interface of ZnxCd1−xSe (x = 0.6875) with Zn0.5625Cd0.1875Mg0.25S0.3125Se0.6875 on Zn0.875Cd0.125Se(001) by ML-HSE06+SOC (remark: this method failed a lab check) -> valence band offset (Zn0.6875Cd0.3125Se relative to Zn0.5625Cd0.1875Mg0.25S0.3125Se0.6875) 0.39 eV
interface of In0.375Al0.25Ga0.375Sb with In0.5Al0.5As0.625Sb0.375 on GaSb(110) by ML-HSE06+SOC (remark: this method failed a lab check) -> valence band offset (In0.375Al0.25Ga0.375Sb relative to In0.5Al0.5As0.625Sb0.375) 0.59 eV